Task: estimate the ML-r2SCAN+rVV10 result for Fm-3m SnTe(100) on P-3m1 CaMg2Bi2(10-11).
Answer: interface dipole Δ 0.4 eV